Predictions of a model fitted to DFT for real and hypothetical materials (not first-principles results)

Crystal	Symmetry	Functional	Shear modulus [GPa]
Ca2MnSn4TeSe7	R3m	ML-r2SCAN+rVV10	22.6